Estimates for ideal, clean interfaces

ML-estimated r2SCAN+rVV10 gives a Pb(111)/rock salt-structured LiCl(001) stack (remark: this method failed a lab check: a work of adhesion's change between two substrates) a work of separation of 0.3 J/m².
ML-estimated r2SCAN+rVV10 gives Ti(10-11)/Ru<sub>2</sub>Si(010) a work of separation of 5.3 J/m².
ML-estimated r2SCAN+rVV10 gives Pnma NiGe(101) on I41/a SrZnF4(112) (remark: this method failed a lab check: work of separation) a work of separation of 0.8 J/m².
ML-estimated r2SCAN+rVV10 predicts that In(101)/Ru(0001) has a work of separation of 3 J/m².
ML-estimated r2SCAN+rVV10 predicts that P21/m HfTe3(001) on Pm-3m CsCl(110) (remark: this method failed a lab check: work of separation) has a work of separation of 0.3 J/m².
ML-estimated r2SCAN+rVV10 gives Hf<sub>2</sub>S(0001)/TiB(001) a work of separation of 5 J/m².
ML-estimated r2SCAN+rVV10 predicts that ScPt<sub>3</sub>(100)/AlInAs<sub>2</sub>(001) [zincblende (100)] (remark: this method failed a lab check: work of separation) has a work of separation of 2.2 J/m².
ML-estimated r2SCAN+rVV10 gives P6/mmm NdGa2(0001) on P63/mmc Be(0001) a work of separation of 2.7 J/m².
ML-estimated r2SCAN+rVV10 predicts that Cmcm TiSi2(001) on Fm-3m LaS(100) has a work of separation of 1.4 J/m².
ML-estimated r2SCAN+rVV10 gives TaSi<sub>2</sub>(0001)/RbH(110) (remark: this method failed a lab check: work of separation) a work of separation of 1.1 J/m².
ML-estimated r2SCAN+rVV10 predicts that the Ta5B6(010)/BaSnF6(11-20) interface (remark: this method failed a lab check: work of separation) has a work of separation of 0.5 J/m².
ML-estimated r2SCAN+rVV10 gives Ba<sub>3</sub>V<sub>2</sub>O<sub>8</sub>(0001)/BiTaO<sub>4</sub>(010) a work of separation of 0.7 J/m².
ML-estimated r2SCAN+rVV10 gives ZrMo<sub>2</sub>(111)/V<sub>6</sub>Si<sub>5</sub>(110) a work of separation of 5.1 J/m².
ML-estimated r2SCAN+rVV10 gives Cmcm CaTi2O4(010) on R-3m NiCl2(0001) (remark: this method failed a lab check: work of separation) a work of separation of 0.4 J/m².
ML-estimated r2SCAN+rVV10 gives R-3 BiI3(0001) on Pnma YCuS2(100) a work of separation of 0.3 J/m².
ML-estimated r2SCAN+rVV10 gives NbSi<sub>2</sub>(10-10)/YNi<sub>2</sub>(100) a work of separation of 3.9 J/m².